Machine-learning estimates, not calculations

compound, functional, remark, work of separation [J/m2]
NaTaO3(001) (orthorhombic perovskite type)/Ru(0001) interface, surrogate r²SCAN+rVV10, this method failed a lab check: a work of adhesion's change between two substrates, 1.26
cubic MgPd(110) on rhombohedral RbYS2(10-14), surrogate r²SCAN+rVV10, this method failed a lab check: work of separation, 0.82
tetragonal Ba2SnO4(001) on hexagonal K3As(0001), surrogate r²SCAN+rVV10, -, 0.44
TiAl(101) on VC(001) (rock salt structure), surrogate r²SCAN+rVV10, "this method has passed no lab check, and failed one on pairs that react", 3.21
orthorhombic TiSi(001) on orthorhombic Fe3Al2Si4(010), surrogate r²SCAN+rVV10, -, 2.59
tetragonal WSi2(110) on cubic MgPd(111), surrogate r²SCAN+rVV10, -, 3.44
F-43m AlSb(100) on Cmce Ba2PdF6(100), surrogate r²SCAN+rVV10, -, 1.61
hexagonal CoSn(10-10) on tetragonal InGaP2(001) [zincblende (100)], surrogate r²SCAN+rVV10, this method failed a lab check: work of separation, 1.82
orthorhombic NdBO3(101) on cubic C(100), surrogate r²SCAN+rVV10, -, 0.92
orthorhombic IrGe(011) on orthorhombic Ni2Si(100), surrogate r²SCAN+rVV10, -, 3.1
cubic NbN(100) on hexagonal ZrTe(10-11), surrogate r²SCAN+rVV10, -, 1.96
cubic Ir3Ge7(100) on hexagonal TaB2(10-12), surrogate r²SCAN+rVV10, -, 3.22
tetragonal TaRu(101) on TiO2(100) [P4_2/mnm], surrogate r²SCAN+rVV10, this method failed a lab check: work of separation, 2.75
LaAlO3(10−14) (rhombohedral perovskite type)/Ce(111) interface, surrogate r²SCAN+rVV10, this method failed a lab check: a work of adhesion's change between two substrates, 1.94
tetragonal AgGaTe2(110) on rhombohedral CuGaO2(01-12), surrogate r²SCAN+rVV10, -, 0.66
tetragonal NbAs(001) on tetragonal W2B(001), surrogate r²SCAN+rVV10, -, 4.87